Approximate values from a learned model for materials that may not exist

We ran ML-r2SCAN+rVV10 on non-crystalline silicon tungsten phosphorus oxide (W/(Si+W+P) = 0.19, P/(Si+W+P) = 0.19) (remark: a learned potential made the glass) and found that its Young's modulus of elasticity is 51.7 GPa. When amorphous Sb96Mg4 oxide is calculated with ML-r2SCAN+rVV10 (remark: a learned potential made the glass), the Young's modulus of elasticity is 77 GPa. We ran ML-r2SCAN+rVV10 on non-crystalline Se-S-Ga (38 at.% S and 19 at.% Ga, balance Se) (remark: a learned potential made the glass) and found that its Young's modulus of elasticity is 18.3 GPa. We ran ML-r2SCAN+rVV10 on non-crystalline Si3As3Te4 (remark: a learned potential made the glass) and found that its Young's modulus of elasticity is 24.1 GPa. When amorphous Si53Ca23B16Y8 oxynitride with 43% N is calculated with ML-r2SCAN+rVV10 (remark: a learned potential made the glass), the Young's modulus of elasticity is 103 GPa. We ran ML-DFT-r2SCAN on a-Fe-Nb-Ti (23 at.% Nb and 15 at.% Ti, balance Fe) (remark: a learned potential made the glass; the modulus is about 15% above a fully relaxed glass's) and found that its Young's modulus of elasticity is 125 GPa. We ran ML-r2SCAN+rVV10 on amorphous Ir54Si32Zr14 oxide (remark: a learned potential made the glass) and found that its Young's modulus of elasticity is 77 GPa. When amorphous Hf68Fe22Ge10 oxide is calculated with ML-r2SCAN+rVV10 (remark: a learned potential made the glass), the Young's modulus of elasticity is 129 GPa. We ran ML-DFT-r2SCAN on a-Fe-B-Ta (14 at.% B and 5 at.% Ta, balance Fe) (remark: a learned potential made the glass; the modulus is about 15% above a fully relaxed glass's) and found that its Young's modulus of elasticity is 162 GPa. We ran ML-r2SCAN+rVV10 on non-crystalline boron silicon indium oxide (Si/(B+Si+In) = 0.31, In/(B+Si+In) = 0.2) (remark: a learned potential made the glass) and found that its Young's modulus of elasticity is 51.4 GPa. When amorphous Ge24As11Se65 is calculated with ML-r2SCAN+rVV10 (remark: a learned potential made the glass), the Young's modulus of elasticity is 14.8 GPa. When non-crystalline B-H-Zr-N (24 at.% H, 21 at.% Zr and 14 at.% N, balance B, ρ = 1.703 g/cm³) is calculated with ML-r2SCAN+rVV10 (remark: a learned potential made the glass), the Young's modulus of elasticity is 122 GPa. When non-crystalline magnesium boron silicon oxide (B/(Mg+B+Si) = 0.44, Si/(Mg+B+Si) = 0.11) is calculated with ML-r2SCAN+rVV10 (remark: a learned potential made the glass), the Young's modulus of elasticity is 82 GPa. When non-crystalline Ge-Si-O (cation ratio Ge:Si = 90:10) is calculated with ML-r2SCAN+rVV10 (remark: a learned potential made the glass), the Young's modulus of elasticity is 44.9 GPa. When amorphous Sr44B38Zr18 oxide is calculated with ML-r2SCAN+rVV10 (remark: a learned potential made the glass), the Young's modulus of elasticity is 62 GPa. We ran ML-r2SCAN+rVV10 on non-crystalline indium tin hafnium oxide (Sn/(In+Sn+Hf) = 0.32, Hf/(In+Sn+Hf) = 0.29) (remark: a learned potential made the glass) and found that its Young's modulus of elasticity is 124 GPa. We ran ML-r2SCAN+rVV10 on non-crystalline GeBON (33.8 at.% Ge, 1.8 at.% B, 52.8 at.% O and 11.6 at.% N) (remark: a learned potential made the glass) and found that its Young's modulus of elasticity is 60 GPa. When non-crystalline aluminum tellurium oxide (Al0.77Te0.23O1.615) is calculated with ML-r2SCAN+rVV10 (remark: a learned potential made the glass), the Young's modulus of elasticity is 117 GPa. We ran ML-r2SCAN+rVV10 on non-crystalline aluminum tantalum zirconium yttrium oxide (Ta/(Al+Ta+Zr+Y) = 0.13, Zr/(Al+Ta+Zr+Y) = 0.08, Y/(Al+Ta+Zr+Y) = 0.07) (remark: a learned potential made the glass) and found that its Young's modulus of elasticity is 143 GPa. When amorphous B63La37 oxide is calculated with ML-r2SCAN+rVV10 (remark: a learned potential made the glass), the Young's modulus of elasticity is 67 GPa. When a-Ti-W-Co (45 at.% W and 8 at.% Co, balance Ti) is calculated with ML-DFT-r2SCAN (remark: a learned potential made the glass; the modulus is about 15% above a fully relaxed glass's), the Young's modulus of elasticity is 130 GPa. We ran ML-DFT-r2SCAN on a-Co-Zr-Fe (10 at.% Zr and 5 at.% Fe, balance Co) (remark: a learned potential made the glass; the modulus is about 15% above a fully relaxed glass's) and found that its Young's modulus of elasticity is 149 GPa. When non-crystalline Te-Sb-Ge (22 at.% Sb and 14 at.% Ge, balance Te) is calculated with ML-r2SCAN+rVV10 (remark: a learned potential made the glass), the Young's modulus of elasticity is 21.5 GPa. When non-crystalline S-Ge-Sb (35 at.% Ge and 16 at.% Sb, balance S) is calculated with ML-r2SCAN+rVV10 (remark: a learned potential made the glass), the Young's modulus of elasticity is 29.6 GPa. When non-crystalline hafnium zirconium silicon oxide (Hf0.66Zr0.18Si0.16O2) is calculated with ML-r2SCAN+rVV10 (remark: a learned potential made the glass), the Young's modulus of elasticity is 133 GPa. We ran ML-r2SCAN+rVV10 on non-crystalline Ge-Se-S (39 at.% Se and 7 at.% S, balance Ge) (remark: a learned potential made the glass) and found that its Young's modulus of elasticity is 35.2 GPa. We ran ML-r2SCAN+rVV10 on non-crystalline S-Te-Sr (23 at.% Te and 22 at.% Sr, balance S) (remark: a learned potential made the glass) and found that its Young's modulus of elasticity is 24.2 GPa. We ran ML-r2SCAN+rVV10 on non-crystalline O-Fe (49 at.% Fe, balance O, ρ = 1.783 g/cm³) (remark: a learned potential made the glass) and found that its Young's modulus of elasticity is 87 GPa. We ran ML-r2SCAN+rVV10 on non-crystalline HfZrSiYON (16.1 at.% Hf, 8.9 at.% Zr, 5.7 at.% Si, 5 at.% Y, 54.6 at.% O and 9.6 at.% N) (remark: a learned potential made the glass) and found that its Young's modulus of elasticity is 134 GPa. We ran ML-DFT-r2SCAN on a-Ti-Ta-C (15 at.% Ta and 6 at.% C, balance Ti) (remark: a learned potential made the glass; the modulus is about 15% above a fully relaxed glass's) and found that its Young's modulus of elasticity is 99 GPa. We ran ML-r2SCAN+rVV10 on non-crystalline Te-Ga (9 at.% Ga, balance Te) (remark: a learned potential made the glass) and found that its Young's modulus of elasticity is 19.9 GPa. When amorphous Co75B20Zr5 is calculated with ML-DFT-r2SCAN (remark: a learned potential made the glass; the modulus is about 15% above a fully relaxed glass's), the Young's modulus of elasticity is 175 GPa.